{"formula": "AuKS5", "sg": "Pcca", "xc": "ML-r²SCAN+rVV10", "conduction-band effective mass [m₀]": 1.21}